Properties predicted by machine learning (not first-principles results):

amorphous Fe62Ta18Cr20; ML-r2SCAN (remark: a learned potential made the glass); formation energy 0.24 eV/atom
amorphous Bi79Ge10Si6B5 oxide; ML-r2SCAN+rVV10 (remark: a learned potential made the glass); formation energy -1.52 eV/atom
Ta0.49Zr0.29Ti0.22O2.245 glass; ML-r2SCAN+rVV10 (remark: a learned potential made the glass); formation energy -3.26 eV/atom
Ge22Se37Si41 glass; ML-r2SCAN+rVV10 (remark: a learned potential made the glass); formation energy -0.08 eV/atom
glassy Fe58Ni9Y15Zr18; ML-r2SCAN (remark: a learned potential made the glass); formation energy 0.05 eV/atom
N37Ni5Zr58 glass; ML-r2SCAN (remark: a learned potential made the glass); formation energy -1.22 eV/atom
Sb37Se29Te34 glass; ML-r2SCAN+rVV10 (remark: a learned potential made the glass); formation energy -0.09 eV/atom
AlSiOxNy glass (Al:Si = 57:43, O:N = 90:10); ML-r2SCAN+rVV10 (remark: a learned potential made the glass); formation energy -2.86 eV/atom
Sn0.75In0.23Ga0.02O1.875 glass; ML-r2SCAN+rVV10 (remark: a learned potential made the glass); formation energy -1.75 eV/atom
amorphous Si54C38Ca8 oxide; ML-r2SCAN+rVV10 (remark: a learned potential made the glass); formation energy -2.73 eV/atom
N51Se49 glass; ML-r2SCAN+rVV10 (remark: a learned potential made the glass); formation energy 0.01 eV/atom
amorphous Si76Zr17Ti7 oxide; ML-r2SCAN+rVV10 (remark: a learned potential made the glass); formation energy -3.09 eV/atom
SiBOxNy glass (Si:B = 83:17, O:N = 50:50); ML-r2SCAN+rVV10 (remark: a learned potential made the glass); formation energy -1.85 eV/atom
amorphous Fe57B23W14Ni6; ML-r2SCAN (remark: a learned potential made the glass); formation energy 0.08 eV/atom
Zn0.68W0.19Si0.07Sn0.06O1.51 glass; ML-r2SCAN+rVV10 (remark: a learned potential made the glass); formation energy -1.91 eV/atom
Si0.82B0.06Mg0.06Hf0.06O1.91 glass; ML-r2SCAN+rVV10 (remark: a learned potential made the glass); formation energy -2.98 eV/atom
amorphous B65Si28Te7 oxide; ML-r2SCAN+rVV10 (remark: a learned potential made the glass); formation energy -2.55 eV/atom
Zn0.57Sn0.29Ga0.09Te0.05O1.385 glass; ML-r2SCAN+rVV10 (remark: a learned potential made the glass); formation energy -1.69 eV/atom
amorphous Ge31Ag19S21Se29; ML-r2SCAN+rVV10 (remark: a learned potential made the glass); formation energy -0.15 eV/atom
POxNy glass (O:N = 71:29); ML-r2SCAN+rVV10 (remark: a learned potential made the glass); formation energy -1.86 eV/atom
amorphous Ga97Hf3 oxide; ML-r2SCAN+rVV10 (remark: a learned potential made the glass); formation energy -2.07 eV/atom
amorphous Si76B24 oxynitride with 6% N; ML-r2SCAN+rVV10 (remark: a learned potential made the glass); formation energy -2.74 eV/atom
La15Sb65Si20 glass; ML-r2SCAN+rVV10 (remark: a learned potential made the glass); formation energy -0.19 eV/atom
amorphous Fe80Nb20; ML-r2SCAN (remark: a learned potential made the glass); formation energy 0.15 eV/atom